Estimated by a model fitted to DFT

| formula | space group | case | theory | remark | result |
|---|---|---|---|---|---|
| β-Si3N4 | - | nearest-neighbour pair of the Hf-on-Si substitution and substitutional P on the Si site | ML-predicted HSE06 | - | defect-pair binding energy for Hf_Si(0) + P_Si(+1) → Hf_Si–P_Si(+1) 0.27 eV |
| diamond cubic Si | - | silver substituting for silicon next to bismuth replacing a silicon atom | estimated HSE06 | shallow levels aren't counted | +1/0 level relative to the VBM 0.33 eV |
| rock-salt MgO | - | interstitial Ni with F at a site normally held by O as its nearest neighbour | estimated HSE06 | - | binding energy (positive if they attract) (F_O(+1) + Ni_i(0) + e⁻ → F_O–Ni_i(0)) 0.63 eV |
| wurtzite AlN | - | Cl interstitial paired with substitutional Si on the Al site at nearest-neighbour distance | estimated HSE06 | - | binding energy (positive if they attract) (between neutral defects) 3.15 eV |
| β-Ga2O3 | - | interstitial F atom immediately neighbouring a single Ge atom replacing Ga | estimated HSE06 | - | fixed-charge binding energy for Ge_Ga(+1) + F_i(+1) → Ge_Ga–F_i(+2) -0.43 eV |
| quartz-type GeO2 | - | Be at a Ge site next to In at a Ge site | surrogate HSE06 | shallow levels aren't counted | transition level above valence band (0/-1) 1.85 eV |
| wurtzite ZnO | - | C atom occupying an O site next to Mg on the Zn site | estimated HSE06 | - | binding energy for E_F pinned at the conduction band's bottom -0.26 eV |
| HfO2 | Pca21 | nearest-neighbour configuration of the O monovacancy and K at a site normally held by Hf | ML-HSE06 | - | binding energy (positive if they attract) (K_Hf(-3) + v_O(+2) → K_Hf–v_O(-1)) 2.89 eV |
| LaAlO3 | R-3c | interstitial Ta diffusion, rhombohedral, charge +2 | estimated HSE06 | - | diffusion barrier 1.87 eV |
| zinc-blende ZnTe | - | Sb_Zn–V_Zn complex in charge state -1 | ML-predicted r2SCAN | - | migration barrier 1.48 eV |
| germanium | - | 1NN complex of Ag on the Ge sublattice with I occupying one Ge site | estimated HSE06 | shallow levels aren't counted | transition level above valence band (0/-1) 0.74 eV |
| 4H-SiC | P63mc | Te_C substitutional defect with the Ti_C substitutional defect as its nearest neighbour | ML-HSE06 | - | binding energy (positive if they attract) (between neutral defects) 0.43 eV |
| bixbyite In2O3 | - | complex of Cl at an interstitial site and a single C atom replacing In at nearest-neighbour separation | ML-predicted HSE06 | shallow levels aren't counted | +3/+2 charge-state transition energy above the VBM 0.11 eV |
| orthorhombic Si2N2O | - | P on interstitial sites, q = 0 | estimated r2SCAN | - | long-range migration barrier 1.02 eV |
| alpha-Al2O3 | R-3c | nearest-neighbour pair of the Cu interstitial and Mn substituting for Al | ML-estimated HSE06 | - | binding energy (positive if they attract) (Mn_Al(-2) + Cu_i(-1) → Mn_Al–Cu_i(-3)) 0.44 eV |
| zinc-blende BAs | - | 1NN complex of the H interstitial with substitutional P on the B site | surrogate HSE06 | - | binding energy (attraction positive) for P_B(0) + H_i(-1) → P_B–H_i(-1) 0.72 eV |
| anatase TiO2 | - | complex of one C atom in an interstitial position and the Mg_Ti substitutional defect at nearest-neighbour separation | surrogate HSE06 | - | binding energy of the +4 complex 0.78 eV |
| diamond | - | bismuth in place of one carbon atom paired with a chromium interstitial | surrogate HSE06 | shallow levels aren't counted | location of ε(+3/+2) above the valence band edge 0.55 eV |
| rutile SnO2 | - | nearest-neighbour pair of As substituting for Sn and F at a site normally held by O | surrogate HSE06 | - | binding energy for all-neutral constituents 1.13 eV |
| monoclinic ZrO2 | P21/c | nearest-neighbour configuration of a single La atom replacing Zr and the Cu-on-Zr substitution | ML-HSE06 | shallow levels aren't counted | thermodynamic -3/-4 level above the valence band 3.36 eV |
| bulk 2H-MoS2 | - | vacant Mo site paired with interstitial Na | estimated HSE06 | - | binding energy at E_F = the conduction band's bottom 1.85 eV |
| zinc-blende GaP | - | nearest-neighbor pair of a Sc_Ga substitution and Cd in place of one Ga atom | ML-HSE06 | - | binding energy (positive if they attract) (between neutral defects) 0.03 eV |
| CoSi2 | Fm-3m | vacancy-mediated As_Si (V_Si partner), fluorite-type | ML-estimated r2SCAN | - | energy barrier for diffusion (excluding formation) 1.9 eV |
| zinc-blende GaAs | - | Ta_Ga-Cr_i pair | estimated HSE06 | - | complex binding energy with E_F at the valence band's top -0.56 eV |